# Neural-network predictions for known or invented materials (not calculations)

AgC4N3 (space group Ima2) / ML-r2SCAN+rVV10 shifted to the HSE06 gap / long-wavelength Δn 0.39
FrGaO2 (space group Pbca) / ML-r2SCAN shifted to the HSE06 gap / long-wavelength Δn 0.0101
C6H7ClN2S (space group P21/c) / ML-r2SCAN+rVV10 shifted to the HSE06 gap / long-wavelength Δn 0.35
C20H18InO (space group P21) / ML-r2SCAN+rVV10 shifted to the HSE06 gap / long-wavelength Δn 0.189
RbK2GeF8 (space group P2/m) / ML-r2SCAN shifted to the HSE06 gap / long-wavelength Δn 0.081
NaRbAg2S2 (space group P-3m1) / ML-r2SCAN shifted to the HSE06 gap + spin-orbit coupling / long-wavelength Δn 0.35
KPaN2 (space group R-3m) / ML-r2SCAN shifted to the HSE06 gap / long-wavelength Δn 0.38
TlAgCa2Cl6 (space group R3) / ML-r2SCAN shifted to the HSE06 gap + spin-orbit coupling / long-wavelength Δn 0.0149